Neural-network predictions for real and hypothetical materials (not simulated directly):

Crystal, Space group, Method, Remark, Result
GeBr4, P21/c, ML-DFT (r2SCAN), -, optical dielectric constant calculated with r2SCAN 3.2
Sc4Pd16Pt9Rh3, I4/mmm, ML-DFT (r2SCAN), -, K0 199 GPa
TiSn2GeO6, "R3m, #160", ML-hybrid DFT (HSE06), -, electronic part of the relative permittivity (εel) 5.6
ZrB2(10-11) contact to Cu3TaS4(110), -, ML-r2SCAN+rVV10 with HSE06 band edges, this method failed a lab check, barrier height ΦBn 1.3 eV